Read every value below as a machine-learned estimate of what the stated method would give, not as a calculation or measurement. Some random noise has been added.

At the ML-predicted HSE06 level, the pair binding energy (energy of the isolated neutral defects minus that of the neutral pair) for the Sn-on-W substitution and a single F atom replacing S in adjacent positions in the bulk 2H-WS2 lattice is 1.7 eV.
For the pair binding strength (energy by which the neutral pair lies below its separate neutral constituents) of one Ag atom in an interstitial position in the first coordination shell of a single Ni interstitial in bixbyite Y2O3, ML-predicted HSE06 yields 1.0 eV.
In the case of the first-neighbour pair formed by Ba on the Ga sublattice and a single In atom replacing Ga in zinc-blende GaAs, the binding energy (separated minus paired, all defects neutral) from ML-predicted HSE06 is 0.4 eV.
The ML-predicted HSE06 number for the neutral-pair binding energy of the Cl interstitial as a nearest neighbour of the F_Te substitutional defect in CdTe is 2.8 eV.
Density functional theory with ML-predicted HSE06 puts the pair binding energy (energy of the isolated neutral defects minus that of the neutral pair) for one Ti atom in place of a host Te atom adjacent to an extra Au atom on the monolayer in monolayer MoTe2 at 1.90 eV.
